# A fitted model's guesses for possibly hypothetical materials (not calculations)

Q: What does ML-r²SCAN give for AgSn on a-SiO₂ (remark: a learned potential made the glass; this method failed a lab check)?
A: The eWF is 4.16 eV.

Task: estimate the ML-r²SCAN result for Mg9C3N2 (space group Immm).
Answer: ΔHf -0.19 eV per atom

Q: What does ML-r²SCAN give for Mg₅PdS₆ (space group P6/mmm)?
A: The ΔHf is -1.39 eV per atom.

Task: estimate the ML-RPBE result for La₂Co₂Al (111) (space group Cmmm).
Answer: OH adsorption energy (RPBE) -1.52 eV